ordered Ba0.6Ca0.4O (P3), (0001) slab | ML-r²SCAN+rVV10 | ionisation energy: 2.8 eV